Surrogate-model predictions

{"formula": "zircon, ZrSiO4", "case": "Mg_Si-Si_i pair", "xc": "ML-predicted HSE06", "Fermi-level-dependent binding energy at mid-gap [eV]": 4.29}
{"formula": "diamond (C)", "case": "complex of substitutional O on the C sublattice and a Cu atom at an interstitial site", "xc": "ML-HSE06", "binding energy (positive if they attract) (O_C(-1) + Cu_i(0) → O_C–Cu_i(-1)) [eV]": 4.29}
{"formula": "baddeleyite-type HfO2", "case": "P at an O site paired with a W_Hf substitution", "xc": "surrogate HSE06", "association energy for P_O(-1) + W_Hf(0) → P_O–W_Hf(-1) [eV]": 0.78}
{"formula": "zinc-blende GaAs", "sg": "F-43m", "case": "Zr on the Ga sublattice as a nearest neighbour of a single Cu atom replacing Ga", "xc": "estimated HSE06", "binding energy (positive if they attract) (Fermi level at mid-gap) [eV]": 0.64}
{"formula": "silicon", "case": "Ag_Si-Ba_Si complex", "xc": "ML-estimated HSE06", "binding energy in the neutral charge state [eV]": 2.31}
{"formula": "zinc-blende CdTe", "sg": "F-43m", "case": "extra H atom between lattice sites and the Si_Cd substitutional defect on neighbouring sites", "xc": "ML-estimated HSE06", "binding energy for all-neutral constituents [eV]": 1.35}
{"formula": "4H-SiC", "sg": "P63mc", "case": "interstitial N in the first coordination shell of the Pt_C substitutional defect", "xc": "surrogate HSE06", "complex binding energy with E_F at mid-gap [eV]": 1.73}
{"formula": "fluorite CaF2", "case": "Sr substituting for Ca directly beside the V_F defect", "xc": "estimated HSE06", "binding energy of the neutral pair [eV]": 0.2}
{"formula": "2H-WSe2", "sg": "P63/mmc", "case": "substitutional magnesium on the tungsten sublattice paired with a P_Se substitution", "xc": "ML-HSE06", "complex binding energy for total charge -3 [eV]": -0.86}
{"formula": "α-Al2O3", "sg": "R-3c", "case": "P on Al's site next to Ta on Al's site", "xc": "estimated HSE06", "binding energy of the +2 complex [eV]": 1.45}
{"formula": "zinc-blende InP", "case": "Ga occupying one P site as a nearest neighbour of one Cl atom in an interstitial position", "xc": "ML-predicted HSE06", "energy lowering upon pairing, Ga_P(-1) + Cl_i(0) → Ga_P–Cl_i(-1) [eV]": 1.1}
{"formula": "wurtzite GaN", "case": "nearest-neighbor pair of an extra, interstitial Na atom and a Li interstitial", "xc": "ML-estimated HSE06", "binding energy of the +2 complex [eV]": -0.29}
{"formula": "monoclinic ZrO2", "case": "1NN complex of Mg occupying one Zr site with an interstitial Mn atom", "xc": "ML-predicted HSE06", "complex binding energy for total charge +2 [eV]": 2.88}
{"formula": "rutile SnO2", "case": "nearest-neighbour pair of Cl at an interstitial site and the Sn monovacancy", "xc": "surrogate HSE06", "binding energy when E_F lies at the conduction band's bottom [eV]": 3.61}
{"formula": "diamond-cubic Ge", "sg": "Fd-3m", "case": "Cr on Ge's site next to interstitial H", "xc": "ML-estimated HSE06", "neutral-state association energy [eV]": 0.4}
{"formula": "InGaZnO4", "sg": "P2/m", "case": "F substituting for O directly beside Si substituting for O, an ordered alloy", "xc": "estimated HSE06", "binding energy for F_O(+1) + Si_O(+4) → F_O–Si_O(+5) [eV]": -1.1}